Machine-learning estimates, not calculations

carborundum (space group F4̄3m), In–vacancy pair moving on the Si sublattice, 3C, +1 charge state
functional: ML-HSE06 hybrid DFT
migration barrier: 7.37 eV

GaAs (space group F-43m), Fe migration by the interstitial mechanism, zinc-blende, charge +3
functional: estimated r2SCAN meta-GGA
migration barrier: 0.86 eV

zinc telluride (space group F4̄3m), interstitial P diffusion, zinc-blende, +1 charge state
functional: ML-estimated r2SCAN meta-GGA
migration barrier: 0.6 eV

disilicon dinitride oxide (space group Cmc2₁), interstitial S diffusion, orthorhombic, +2 charge state
functional: surrogate r2SCAN meta-GGA
migration barrier: 0.89 eV

gallium sesquioxide (space group C2/m), interstitial B diffusion, β-phase, +1 charge state
functional: ML-r2SCAN meta-GGA
migration barrier: 1.4 eV

ZnSe (space group F-43m), Br migration by the interstitial mechanism, zinc-blende, charge +1
functional: ML-predicted r2SCAN meta-GGA
migration barrier: 0.58 eV

germanium(IV) oxide (space group P3₁21), interstitial C diffusion, α-quartz, +4 charge state
functional: estimated r2SCAN meta-GGA
migration barrier: 1.31 eV

ZnS (space group F-43m), Pd migration by the interstitial mechanism, zinc-blende, charge +2
functional: surrogate r2SCAN meta-GGA
migration barrier: 0.76 eV

aluminum(III) oxide (space group R3̄c), W–vacancy pair moving on the Al sublattice, corundum, neutral
functional: surrogate HSE06 hybrid DFT
migration barrier: 3.01 eV

zinc monoxide (space group P6₃mc), interstitial Mo diffusion, wurtzite, +6 charge state
functional: surrogate r2SCAN meta-GGA
migration barrier: 1.84 eV

tungsten(IV) selenide (space group P6₃/mmc), interstitial Ge diffusion, bulk 2H, +2 charge state
functional: ML-r2SCAN meta-GGA
migration barrier: 1.43 eV

yttrium sesquioxide (space group Ia3̄), B–vacancy pair moving on the Y sublattice, bixbyite, -3 charge state
functional: estimated r2SCAN meta-GGA
migration barrier: 2.18 eV

moly disulfide (space group P6₃/mmc), interstitial vanadium diffusion, bulk 2H, neutral
functional: estimated HSE06 hybrid DFT
migration barrier: 1.33 eV

cadmium(II) telluride (space group F4̄3m), Re–vacancy pair moving on the Cd sublattice, zinc-blende, -1 charge state
functional: ML-r2SCAN meta-GGA
migration barrier: 1.67 eV

hafnium(IV) oxide (space group P2₁/c), interstitial Si diffusion, monoclinic, +2 charge state
functional: ML-estimated r2SCAN meta-GGA
migration barrier: 2.77 eV

carbon (space group Fd3̄m), Ag–vacancy pair moving on the C sublattice, diamond-cubic, +1 charge state
functional: estimated HSE06 hybrid DFT
migration barrier: 8.02 eV

CoSi2 (space group Fm-3m), C migration by the vacancy mechanism, fluorite-type, on Si's site, paired with a vacancy of Si
functional: estimated r2SCAN meta-GGA
migration barrier: 1.6 eV

zirconium(IV) silicate (space group I4₁/amd), S–vacancy pair moving on the O sublattice, zircon-type, -2 charge state
functional: ML-estimated HSE06 hybrid DFT
migration barrier: 4.44 eV

gallium(III) antimonide (space group F4̄3m), W–vacancy pair moving on the Ga sublattice, zinc-blende, -2 charge state
functional: surrogate HSE06 hybrid DFT
migration barrier: 2.04 eV

titanium(IV) oxide (space group I4₁/amd), interstitial Si diffusion, anatase, +2 charge state
functional: ML-predicted HSE06 hybrid DFT
migration barrier: 1.38 eV

AlN (space group P63mc), Sb migration by the interstitial mechanism, wurtzite, charge +1
functional: ML-estimated r2SCAN meta-GGA
migration barrier: 1.54 eV

yttrium oxide fluoride (space group R3̄m), interstitial S diffusion, rhombohedral, neutral
functional: ML-HSE06 hybrid DFT
migration barrier: 1.16 eV

ZrO2 (space group P42/nmc), As migration by the interstitial mechanism, tetragonal, charge -1
functional: ML-predicted HSE06 hybrid DFT
migration barrier: 0.89 eV

hafnium(IV) silicate (space group I4₁/amd), interstitial Ge diffusion, zircon-type, -2 charge state
functional: ML-estimated r2SCAN meta-GGA
migration barrier: 0.77 eV

LiTaO3 (space group R3c), Fe migration by the interstitial mechanism, rhombohedral, charge +2
functional: estimated HSE06 hybrid DFT
migration barrier: 1.77 eV

elemental silicon (space group Fd3̄m), interstitial Re diffusion, diamond-cubic, +1 charge state
functional: ML-predicted r2SCAN meta-GGA
migration barrier: 1.63 eV

aluminium arsenide (space group F4̄3m), B–vacancy pair moving on the Al sublattice, zinc-blende, -3 charge state
functional: ML-r2SCAN meta-GGA
migration barrier: 2.25 eV

lanthanum sesquioxide (space group P3̄m1), As–vacancy pair moving on the La sublattice, hexagonal, -1 charge state
functional: ML-estimated r2SCAN meta-GGA
migration barrier: 2.28 eV

boron monoarsenide (space group F4̄3m), interstitial Se diffusion, zinc-blende, neutral
functional: surrogate HSE06 hybrid DFT
migration barrier: 1.71 eV

lanthanum aluminium oxide (space group R3̄c), interstitial Br diffusion, rhombohedral, -1 charge state
functional: surrogate r2SCAN meta-GGA
migration barrier: 1.28 eV

tin(IV) oxide (space group P4₂/mnm), interstitial Ti diffusion, rutile, +1 charge state
functional: ML-predicted r2SCAN meta-GGA
migration barrier: 1.05 eV

SiGe (space group F4̄3m), interstitial La diffusion, ordered zinc-blende, +3 charge state
functional: estimated HSE06 hybrid DFT
migration barrier: 1.57 eV